These calculated values have been blurred a little, so none is exact.

Q: What is the approximate r2SCAN (Ansatz, unrelaxed) change in electron Schottky barrier height for Sb for Si in plane 2 (site 3, with 1 Ti, 2 Ge and 2 Si as neighbours) at a contact of amorphous Ti0.62(Si,Ge)0.38 on Si0.5Ge0.5, sample 2? A: about -0.31 eV.
For P in place of Ge or Si at the interface of Ge on Si0.25Ge0.75(001) (1.59×10¹⁴ per cm²) (remark: the alloy is an ordered stand-in), the approximate HSE06 interfacial segregation energy (Ge bulk reference) is -0.10 eV.
According to approximate r2SCAN+rVV10 with HSE06 band edges, the Φ_Bp for 1L-SnS contacted by Cu3Au(111) (remark: this method failed a lab check: a barrier's change between two contacts, against spectra) equals about 1.14 eV.
Question: For a Σ7(123) grain boundary in Mo with S for its tight atom, in a 2-fold cell, what is the grain boundary segregation energy per defect in approximate LDA (Quantum ESPRESSO, on a learned potential's structure, mesh ang: 32)? Answer: -1.92 eV.
For the Φ_Bn of Ta on top of 3C-SiC(110) (remark: this method failed its lab check), approximate r2SCAN with HSE06 band edges yields -0.10 eV.
Within the approximate r2SCAN+rVV10 approximation, the separation work for the CuAu(101)/ZnF2(110) (rutile type) interface (remark: this method failed a lab check: a work of adhesion's change between two substrates) takes the value about 0.4 J m-2.
As for the N-O pair (N_{Ge}–O_{i}) in diamond-cubic germanium (Fd-3m), the (-1/0) thermodynamic transition level below the conduction band edge with approximate HSE06 comes out at 0.6 eV.
As for the Ga-Zn pair (GaAl–ZnAl) in wurtzite aluminum nitride, the binding energy for neutral pair from neutral constituents (> 0 is attractive) with approximate HSE06 comes out at about -0.38 eV.
The approximate r2SCAN+rVV10 with HSE06 band edges prediction for the VBO (GeS relative to SnS) of 1L-SnS/1L-GeS (remark: this method failed a lab check: barrier for holes) is -0.8 eV.
We consider the Al-vacancy pair (AlZn–VGa) in monoclinic InGaZnO4 (IGZO) (P2/m, atomically ordered alloy) (remark: Al_Zn–v_Ga can rearrange into a lower defect), for which the approximate HSE06 metastable (-1/0) thermodynamic transition level below the conduction band edge is about 1.3 eV.
The metastable (+1/+2) thermodynamic transition level below the conduction band edge obtained with approximate HSE06 for the Mg-Si pair (MgSi–SiC) in 4H-silicon carbide is about 1.74 eV.
Checked the approximate HSE06 (0/+2) thermodynamic transition level below the conduction band edge for In on Zn's site next to interstitial H in zinc-blende ZnSe (F-43m) and got about 1.3 eV.
